Estimated by a model fitted to DFT

P6/mmm LaGa2(0001) on P63/mmc Zn(0001) was studied in ML-predicted r²SCAN+rVV10, where its work of separation equals 1.9 J m-2.